Estimated by a model fitted to DFT

Compound  Theory  Work of separation per unit area [J/m2]
Nb21S8 (110)/FePd (001) stack  ML-predicted r²SCAN+rVV10  4.75
Sr2In2O5 (100)/MgRh2O4 (100) stack  ML-predicted r²SCAN+rVV10  3.17